Approximate values: calculated results with some random noise added.

Question: For bilayer Ca2N, what is the work of separation in approximate r²SCAN+rVV10? Answer: about 0.8 J/m².
For migration of the Zr_Rh–Vac_Rh pair in Rh (rhodium metal) (Fm-3m, No. 225, fcc), the approximate r2SCAN meta-GGA peak energy of the highest guest-atom jump is about 1.4 eV.
Within approximate r2SCAN meta-GGA, the E_seg (from bulk Ge) for Sb incorporated on Ge or Si sites at the boundary between the Ge layer and the underlying Si(110) (1.59×10¹⁴ atoms/cm²) comes to 0.01 eV.
Approximate r²SCAN+rVV10 with HSE06 band edges | a film of cubic YPt3(110) on tetragonal AlGaAs2(100) [zincblende (110)] (remark: this method failed a lab check: a barrier's change between two metals on one substrate) | Schottky barrier height for electrons | 0.95 eV
Approximate HSE06 hybrid DFT | the GaAs/Ge(001) interface | valence band offset (GaAs relative to Ge) | -0.79 eV
Note that the approximate HSE06 hybrid DFT triple acceptor level (2-/3-) above E_v for the Li_Ga–Zn_Ga center in wurtzite gallium(III) nitride is about 2.31 eV.
The value we adopt for the approximate HSE06 hybrid DFT partition energy E_part (in In0.25Ga0.75N − in GaN) of the In0.25Ga0.75N/GaN(0001) heterojunction with an interfacial As_N defect (2.85×10¹⁴ atoms/cm²) is about -0.34 eV.
System: a (10-15) grain boundary in ruthenium where C occupies void 3 and O replaces the host atom at the compressed site; functional: approximate r²SCAN (Ansatz, on a learned potential's structure, mesh ang: 32); segregation energy normalized by the number of defects: about -1.59 eV.
At the approximate HSE06 hybrid DFT level, the double donor level (2+/+) above E_v for the N_O–Vac_La center in rhombohedral perovskite LAO is about 1.14 eV.
When the InAs/GaSb(001) heterojunction with an interfacial Mg_Ga defect (1.33×10¹⁴ atoms/cm²) is treated with approximate r2SCAN meta-GGA, the substitutional impurity energy on the gallium site in the bulk region of GaSb, referenced to the principal interface site is 0.08 eV.
The energy of segregation to the interface from within In0.5Ga0.5As for substitutional Ge on the Al, Ga or In site at the In0.5Al0.5As/In0.5Ga0.5As(001) heterointerface (1.44×10¹⁴ atoms/cm²), according to approximate r2SCAN meta-GGA, is about 0.0 eV.
Approximate HSE06 (Ansatz, unrelaxed) change in electron Schottky barrier height for a-Ti0.50Si0.50/Si (contact sample 14, dopant: Al_Si, plane 2, site 1, NN: 4 Si): 0.2 eV.
Turning to the Vac_O–H_i center in Si2N2O (disilicon dinitride oxide) (Cmc21, No. 36) (remark: v_O–H_i(+3) is lower with its parts further apart; the atom fills the vacancy), the approximate HSE06 hybrid DFT transition level (3+/+) above E_v amounts to -0.04 eV.
Our approximate r2SCAN meta-GGA estimate of the binding energy (positive = bound) for Al_Si′ + F_O′ ⇌ (Al_Si–F_O)′′ for Al on Si's site next to F on O's site in α-quartz SiO2 (P3221) is about -1.09 eV.
As for the In0.5Al0.5As/In0.5Ga0.5As(001) heterojunction with an interfacial C_As defect (0.72×10¹⁴ atoms/cm²), the energy of segregation to the interface from within In0.5Ga0.5As with approximate r2SCAN meta-GGA comes out at -0.20 eV.
The E_seg (from bulk Ge) obtained with approximate r2SCAN meta-GGA for Zn incorporated on Ge or Si sites at the boundary between the Ge layer and the underlying Si(001) (0.84×10¹⁴ atoms/cm²) is about 0.20 eV.
For a system consisting of the InP/In0.875Ga0.125As0.5P0.5 heterojunction grown on InP(001), the approximate HSE06+SOC conduction band offset (In0.875Ga0.125As0.5P0.5 relative to InP) is about -0.1 eV.
